crystal	symmetry	theory	phonon cut-off frequency ν_max [1/cm]
C2H8B2F6LiNO	Cmcm	ML-r2SCAN+rVV10	3530
tetragonal CoTaO4	I4_1md	ML-r2SCAN+U	850
tetragonal MgZnSe2	I-42d	ML-r2SCAN+rVV10	326
orthorhombic Zn2Al6O11	Pnnm	ML-r2SCAN meta-GGA	923
hexagonal Mg3Ti3InN3	P6_3/mmc	ML-r2SCAN meta-GGA	643
orthorhombic SrCaSn	Pnma	ML-r2SCAN meta-GGA	194
rhombohedral germanium(IV) sulfide (GeS2)	R-3m	ML-r2SCAN+rVV10	388
rhombohedral Na2Ti2AgF12	R-3m	ML-r2SCAN meta-GGA	705
monoclinic PtSe2F	C2/m	ML-r2SCAN+rVV10	445
cubic Au7Cu	Fm-3m	ML-r2SCAN meta-GGA	150
orthorhombic germanium(IV) fluoride (GeF4)	Fdd2	ML-r2SCAN meta-GGA	816
triclinic Li3ScF6	P-1	ML-r2SCAN meta-GGA	655